# ML estimates for materials that may not exist

Calculations on Rb2NpS4 [I4/mmm] with ML-r2SCAN+rVV10 yield a maximum spin moment within an atomic sphere of 1.48 Bohr magnetons.